Machine-learning estimates, not calculations

According to estimated r2SCAN, the Li_Zn-V_Zn pair [-3] in ZnS (zinc-blende) has a long-range migration barrier of 1.14 eV. According to ML-estimated r2SCAN, the interstitial K atom [+1] in SnO2 (rutile) has a rate-limiting migration barrier of 0.37 eV. At the estimated r2SCAN level, platinum migration by the vacancy mechanism in Rh (Fm-3m) (fcc, on Rh's site, paired with a vacancy of Rh) shows an energy barrier for diffusion (excluding formation) of 1.9 eV. At the surrogate r2SCAN level, the interstitial As atom carrying total charge +1 in SiC (P63mc) (4H) shows a migration barrier of 2.46 eV. According to surrogate r2SCAN, B atom at an interstitial site in the +1 charge state in Ga2O3 (C2/m) (β-phase) has a migration barrier of 1.19 eV. At the surrogate HSE06 level, the -2 state of Ti on Si moving with a neighbouring V_Si in Si (diamond-cubic) shows a migration barrier of 1.93 eV. At the ML-predicted r2SCAN level, Ba_i(+2) in zinc-blende ZnSe shows a migration barrier of 1.17 eV. According to estimated r2SCAN, interstitially diffusing Cr with charge +2 in BN (F-43m) (zinc-blende) has a long-range migration barrier of 2.44 eV. At the ML-predicted r2SCAN level, N interstitial [-1] in HfO2 (P21/c) (monoclinic) shows a migration barrier of 2.1 eV. At the ML-r2SCAN level, Fe atom at an interstitial site, q = +3 in ZrO2 (P42/nmc) (tetragonal) shows a kinetic barrier to long-range diffusion of 2.26 eV. At the ML-HSE06 level, Ca on interstitial sites in charge state +2 in BAs (F-43m) (zinc-blende) shows a migration energy of 1.85 eV. At the estimated r2SCAN level, interstitial Cr atoms with charge 0 in orthorhombic Si2N2O shows a long-range migration barrier of 0.46 eV. According to ML-estimated r2SCAN, interstitial phosphorus diffusion in CdTe (F-43m) (zinc-blende, charge -1) has an energy barrier for diffusion (excluding formation) of 0.72 eV. According to ML-HSE06, Mn in interstitial configuration carrying total charge +1 in cuprite Cu2O has a migration barrier of 0.62 eV. At the ML-HSE06 level, the +5 state of interstitial Ta in TiO2 (rutile) shows a diffusion barrier of 1.4 eV. According to ML-predicted r2SCAN, Lu(Zr) diffusing via V(Zr) in ZrN (rock-salt) has a migration barrier of 4.38 eV. According to ML-r2SCAN, Be atom at an interstitial site with charge +2 in LaAlO3 (R-3c) (rhombohedral) has a migration barrier of 1.39 eV. At the ML-estimated r2SCAN level, Ti on Y moving with a neighbouring V_Y carrying total charge -2 in rhombohedral YOF shows a kinetic barrier to long-range diffusion of 3.12 eV. According to surrogate HSE06, substitutional Mo on the C sublattice diffusing with a C vacancy [-1] in diamond has a migration barrier of 8.5 eV. At the ML-predicted r2SCAN level, interstitial H atoms in charge state -1 in InP (zinc-blende) shows a migration barrier of 1.17 eV. At the ML-HSE06 level, mobile interstitial Zr with charge 0 in BeO (wurtzite) shows a hopping barrier for long-range diffusion of 1.55 eV. At the ML-r2SCAN level, vacancy-assisted Ge on Nb sites (with V_Nb) in Nb (bcc) shows a migration barrier of 1 eV. According to ML-predicted r2SCAN, the interstitial Pd atom in charge state 0 in GeO2 (P42/mnm) (rutile) has an activation energy for migration of 0.43 eV. At the ML-estimated r2SCAN level, vacancy-mediated B_Sc (V_Sc partner) [-3] in bixbyite Sc2O3 shows a migration barrier of 2.25 eV.